Neural-network predictions for real and hypothetical materials (not first-principles results):

- TaGa4Zn5 in P4/mmm, #123: ML-r2SCAN lowest plasmon 14.7 eV
- Pr2Hf2O7 in Fd-3m: ML-r2SCAN electron polaron binding 177 meV
- Ca2(SO4)2·H2O in P3_1, #144: ML-r2SCAN elastic constant (C33) 93 GPa
- Hf4Mn3Ru in P2/m, #10: ML-r2SCAN lowest plasma frequency 1.93 eV
- NaRhO2 in P-421m, at 300 K: ML-r2SCAN heat capacity weighted anharmonic linewidth percent of frequency 0.89
- TiGeRuO6 in P21: ML-r2SCAN+U hole density of states mass 5.4 m_e
- Hf9Zn8Sn3O32 in P4_332, #212, at 300 K: ML-r2SCAN lattice thermal conductivity 6.0 W/(m K)
- Ra2LuMoO6 in Immm, #71: ML-HSE06, on the structure from r2SCAN+U+rVV10, of the electrons alone, at long wavelengths birefringence 0.034
- Al6WO12 in R-3, #148: ML-r2SCAN cohesive energy 6.41 eV/atom
- La2AlSn in P21/m: ML-r2SCAN permittivity at 633 nm (ε2) 16.9
- CdAlAsSe in R3m, #160, point defect Sb(Se): ML-r2SCAN+rVV10, against HSE06's band edges defect's deepest level, from the nearer band edge 0.88 eV
- Ba8Ag2Sn in C2/m, #12: ML-r2SCAN states at Fermi level with spin-orbit coupling 0.76 per eV per atom